Estimated by a model fitted to DFT

Task: estimate the ML-r2SCAN+rVV10 result for Pnnm CrB4(001) on Im-3m Fe(110).
Answer: ideal work of separation (W$_{sep}$) 4.87 J/m^2

Q: What does ML-r2SCAN+rVV10 give for the cubic Ca(110)/cubic Lu$_2$Ti$_2$O$_7$(110) interface (remark: this method failed a lab check: work of separation)?
A: The ideal work of separation (W$_{sep}$) is 1.45 J/m^2.

Q: What does ML-r2SCAN+rVV10 give for Pm-3m NbRh3(111) on Fm-3m SrF2(111) (remark: this method failed a lab check: work of separation)?
A: The ideal work of separation (W$_{sep}$) is 0.75 J/m^2.

Q: What does ML-r2SCAN+rVV10 give for the cubic Nb(110)/cubic BaZrO$_3$(110) interface (remark: this method failed a lab check: work of separation)?
A: The ideal work of separation (W$_{sep}$) is 1.87 J/m^2.

Task: estimate the ML-r2SCAN+rVV10 result for the cubic ScSe(100)/orthorhombic CsO(011) interface (remark: this method failed a lab check: work of separation).
Answer: ideal work of separation (W$_{sep}$) 0.29 J/m^2

Task: estimate the ML-r2SCAN+rVV10 result for the cubic Ac(111)/tetragonal Nb$_4$O$_5$(201) interface.
Answer: ideal work of separation (W$_{sep}$) 2.06 J/m^2

Task: estimate the ML-r2SCAN+rVV10 result for the rhombohedral CuAlO$_2$(11$\bar{2}$0)/orthorhombic Ge$_2$ON$_2$(100) interface.
Answer: ideal work of separation (W$_{sep}$) 1.72 J/m^2

Task: estimate the ML-r2SCAN+rVV10 result for the cubic Nb(110)/hexagonal CdS(0001)B interface (remark: this method failed a lab check: work of separation).
Answer: ideal work of separation (W$_{sep}$) 3.04 J/m^2

Task: estimate the ML-r2SCAN+rVV10 result for the cubic TiN(100)/rhombohedral Bi$_2$GeTe$_4$(0001) interface (remark: this method failed a lab check: work of separation).
Answer: ideal work of separation (W$_{sep}$) 0.6 J/m^2

Task: estimate the ML-r2SCAN+rVV10 result for Cmcm TiSi2(021) on I41md TaAs(101).
Answer: ideal work of separation (W$_{sep}$) 2.75 J/m^2

Q: What does ML-r2SCAN+rVV10 give for the cubic CuAu$_3$(100)/cubic TiC(100) interface?
A: The ideal work of separation (W$_{sep}$) is 2.54 J/m^2.

Task: estimate the ML-r2SCAN+rVV10 result for the orthorhombic ZrGe$_2$(001)/cubic TiC(100) interface.
Answer: ideal work of separation (W$_{sep}$) 2.21 J/m^2

Q: What does ML-r2SCAN+rVV10 give for the tetragonal TiGa$_3$(001)/tetragonal Ta$_2$Se(001) interface?
A: The ideal work of separation (W$_{sep}$) is 1.04 J/m^2.

Q: What does ML-r2SCAN+rVV10 give for the cubic ZrN(100)/cubic Cs$_2$PbCl$_6$(100) interface (remark: this method failed a lab check: work of separation)?
A: The ideal work of separation (W$_{sep}$) is 0.53 J/m^2.

Task: estimate the ML-r2SCAN+rVV10 result for the NaTaO$_3$(120) (orthorhombic perovskite structure)–Ca(001) interface (remark: this method failed a lab check: a work of adhesion's change between two substrates).
Answer: separation work 1.29 J/m^2

Task: estimate the ML-r2SCAN+rVV10 result for the monoclinic MoO$_2$(100)/orthorhombic Ni$_2$Ge(001) interface.
Answer: ideal work of separation (W$_{sep}$) 1.94 J/m^2

Task: estimate the ML-r2SCAN+rVV10 result for the cubic Cs$_2$GeF$_6$(110)/cubic HoNiSb(110) interface.
Answer: ideal work of separation (W$_{sep}$) 0.7 J/m^2

Q: What does ML-r2SCAN+rVV10 give for the PdCoO$_2$(01$\bar{1}$2) (delafossite structure)–Ta(110) interface (remark: this method has passed no lab check, and failed one on pairs that react)?
A: The separation work is 3.93 J/m^2.

Task: estimate the ML-r2SCAN+rVV10 result for the hexagonal CoSn(10$\bar{1}$0)/tetragonal Pd$_4$S(001) interface.
Answer: ideal work of separation (W$_{sep}$) 3.59 J/m^2

Task: estimate the ML-r2SCAN+rVV10 result for the monoclinic Te$_2$O$_5$(001)/monoclinic Ta$_2$O$_5$(100) interface.
Answer: ideal work of separation (W$_{sep}$) 1.22 J/m^2

Task: estimate the ML-r2SCAN+rVV10 result for the cubic TiTc(100)/cubic La(111) interface.
Answer: ideal work of separation (W$_{sep}$) 3.78 J/m^2

Task: estimate the ML-r2SCAN+rVV10 result for the tetragonal Ta$_2$Ni(101)/hexagonal SrP(10$\bar{1}$0) interface (remark: this method failed a lab check: work of separation).
Answer: ideal work of separation (W$_{sep}$) 2.92 J/m^2

Q: What does ML-r2SCAN+rVV10 give for Cd(0001) on Sr-ended SrHfO3(101) (orthorhombic perovskite structure) (remark: this method failed a lab check: a work of adhesion's change between two substrates)?
A: The separation work is 0.68 J/m^2.

Q: What does ML-r2SCAN+rVV10 give for the cubic YPd$_3$(100)/cubic Pd$_{13}$Te$_3$(100) interface?
A: The ideal work of separation (W$_{sep}$) is 3.27 J/m^2.

Task: estimate the ML-r2SCAN+rVV10 result for the orthorhombic CoGe$_2$(110)/rhombohedral CaUO$_4$(01$\bar{1}$2) interface (remark: this method failed a lab check: work of separation).
Answer: ideal work of separation (W$_{sep}$) 1.09 J/m^2

Task: estimate the ML-r2SCAN+rVV10 result for the tetragonal AgInS$_2$(101)/cubic ScNiBi(110) interface.
Answer: ideal work of separation (W$_{sep}$) 1.54 J/m^2

Q: What does ML-r2SCAN+rVV10 give for P21/m MoTe2(001) on Cmcm Nb2B3(111)?
A: The ideal work of separation (W$_{sep}$) is 1.05 J/m^2.

Task: estimate the ML-r2SCAN+rVV10 result for the hexagonal CuS(0001)/orthorhombic BaTiO$_3$(010) interface (remark: this method failed a lab check: work of separation).
Answer: ideal work of separation (W$_{sep}$) 0.73 J/m^2

Task: estimate the ML-r2SCAN+rVV10 result for the HfSi$_2$(111) (C49 structure)–Ce(111) interface (remark: this method has passed no lab check, and failed one on pairs that react).
Answer: separation work 3.06 J/m^2

Task: estimate the ML-r2SCAN+rVV10 result for the SiO$_2$(110) (rutile structure)–AgMg(110) interface (remark: this method failed a lab check: a work of adhesion's change between two substrates).
Answer: separation work 0.97 J/m^2

Task: estimate the ML-r2SCAN+rVV10 result for the trigonal Sc$_2$C(0001)/cubic Ge(100) interface (remark: this method failed a lab check: work of separation).
Answer: ideal work of separation (W$_{sep}$) 2.84 J/m^2

Task: estimate the ML-r2SCAN+rVV10 result for the hexagonal ScB$_2$(11$\bar{2}$0)/rhombohedral KErTe$_2$(10$\bar{1}$1) interface (remark: this method failed a lab check: work of separation).
Answer: ideal work of separation (W$_{sep}$) 1.11 J/m^2